Surrogate-model predictions

formula	functional	work of separation per unit area [J/m²]
cubic Fe$_3$O$_4$(111)/B1 TbTe(100) interface	surrogate r²SCAN+rVV10	1.91